Machine-learning estimates for real and hypothetical materials (not simulated directly):

[ML-HSE06 hybrid DFT] LaVO₄ in P2₁/c, vanadium-site Cr (Cr_V) (remark: further charges may be stable): (0/−) CTL above the VBM = 3.17 eV
[ML-r2SCAN+rVV10] Ta₂C (0001) grown on bcc W (110) (remark: this method failed a lab check): ideal work of separation = 6.23 J/m²
[ML-r2SCAN meta-GGA] solid solution of magnesium in nickel at a temperature of 750 K: grain-boundary segregation free energy ΔG_seg = -0.55 eV
[ML-r2SCAN+rVV10] two-layer CuBiP₂Se₆ (bulk space group 148) (remark: this method failed a lab check): W_sep = 0.271 J/m²
[ML-HSE06 hybrid DFT] Cu₂CdGeTe₂Se₂ in Fmm2, Se-site B (B_Se) (remark: further charges may be stable): (0/−) CTL above the VBM = 0.10 eV
[ML-r2SCAN+rVV10 with HSE06 band edges] Cu (110) on GaSb (111)B, lattice match 2 (remark: this method failed a lab check): n-type barrier height = 0.60 eV
[ML-r2SCAN+rVV10] La₂MgS₄ in C222₁: K_0 = 71 GPa
[ML-r2SCAN+rVV10] K₃NbSe₄ in Pnma: CBM effective mass = 2.13 m_0
[ML-HSE06 + SOC] interface of Zn₀.₅Mg₀.₅S₀.₆₂₅Se₀.₃₇₅ with In₀.₈₇₅Ga₀.₁₂₅As₀.₈₁₂₅P₀.₁₈₇₅ grown on GaAs(001) (remark: this method failed a lab check): CBM of In₀.₈₇₅Ga₀.₁₂₅As₀.₈₁₂₅P₀.₁₈₇₅ relative to Zn₀.₅Mg₀.₅S₀.₆₂₅Se₀.₃₇₅ = -0.88 eV
[ML-r2SCAN meta-GGA] SrZn in Cmcm, (001) surface plane: work function Φ = 2.76 eV
[ML-r2SCAN meta-GGA] Cs₂HgGeTe₄ in C2/c, at 300 K: isotopically pure lattice thermal conductivity = 0.240 W/m-K
[ML-r2SCAN meta-GGA] AuRuV in P2₁/c, (010) surface plane: E_surf = 1.36 J/m²
[ML-r2SCAN meta-GGA] Cu₃Co/amorphous HfO₂ stack, with 4.5 O/nm² at the interface (remark: a learned potential made the glass): unrelaxed interfacial separation energy per unit area = 2.68 J/m²
[ML-r2SCAN meta-GGA] InNb₂Pt in Cmmm: estimated E_g = 0.00 eV
[ML-HSE06 + SOC] Bi4HgS7 in Cm: effective mass of a hole (m*_h) = 0.86 m_0
[ML-r2SCAN meta-GGA] Co₂IrO₄ in Pnnm: effective mass of a hole (m*_h) = 2.40 m_0